1. monoclinic Ge6Ni4Y11 [C2/m, no. 12], (110) surface: ML-r2SCAN vacuum work function 3.1 eV
2. hexagonal Ge3Hf3Pr2 [P63/mcm, no. 193], (10-12) surface: ML-r2SCAN vacuum work function 3.4 eV
3. cubic GaH2Li [Fm-3m, no. 225], (221) surface: ML-PBEsol vacuum work function 3.6 eV
4. orthorhombic TaTeTi [Fddd, no. 70], (011) surface: ML-r2SCAN vacuum work function 3.9 eV
5. tetragonal Co5Pt4Si [P4/m, no. 83], (110) surface: ML-r2SCAN vacuum work function 4.8 eV
6. orthorhombic Li2BeC6H3 [Pmmm, no. 47], (130) surface: ML-r2SCAN+rVV10 vacuum work function 3.3 eV
7. monoclinic Al9Cu11 [P2/m, no. 10], (10-3) surface: ML-r2SCAN vacuum work function 4.6 eV
8. LuTa2C3 [Immm], (001) surface: ML-r2SCAN vacuum work function 3.4 eV
9. monoclinic In6O5 [C2/m, no. 12], (131) surface: ML-r2SCAN vacuum work function 3.8 eV
10. hexagonal Al3Ca2Pt7 [P-6m2, no. 187], (11-22) surface: ML-r2SCAN vacuum work function 4.2 eV
11. hexagonal Co3Ge2In [P6/mmm, no. 191], (11-21) surface: ML-r2SCAN vacuum work function 4.6 eV
12. trigonal Cu4Ga5Zn [P-3m1, no. 164], (01-14) surface: ML-r2SCAN vacuum work function 4.5 eV